Surrogate-model predictions

Compound & Functional & Remark & Work of separation [J/m2] \\
\hline
rhombohedral AgInO2(01-12) deposited on half-Heusler ThNiSn(100) & ML-r2SCAN+rVV10 & - & 1.8 \\
orthorhombic RuB2(110) deposited on L10 MnPt(001) & ML-r2SCAN+rVV10 & - & 3.9 \\
P63/mmc NiSb(10-11) on P63/mmc WSe2(0001) & ML-r2SCAN+rVV10 & this method failed a lab check: work of separation & 0.8 \\
W(110)/YAlO3(001) (orthorhombic perovskite structure) & ML-r2SCAN+rVV10 & this method failed a lab check: a work of adhesion's change between two substrates & 2 \\
cubic TiRu(111) deposited on bcc W(100) & ML-r2SCAN+rVV10 & - & 5.4 \\
Cd(0001)/La-terminated La2SiO5(010) (X1 oxyorthosilicate structure) & ML-r2SCAN+rVV10 & this method failed a lab check: a work of adhesion's change between two substrates & 0.6 \\
cubic SrHg(110) deposited on tetragonal Bi2O2Se(112) & ML-r2SCAN+rVV10 & this method failed a lab check: work of separation & 1.6 \\
Pbcn W2C(101) on P63/mmc NiSb(0001) & ML-r2SCAN+rVV10 & - & 4.2 \\